Estimated by a model fitted to DFT

ML-estimated hybrid DFT (HSE06) run on hexagonal boron nitride, (B(N)–Ta(B)) defect complex finished: binding energy of the complex (B(N)^{0} + Ta(B)^{+1} -> (B(N)–Ta(B))^{+1}, > 0 is attractive) = 3.06 eV
estimated DFT (r2SCAN) run on wurtzite beryllia, migration of the As interstitial, q = +3 finished: migration barrier = 2.21 eV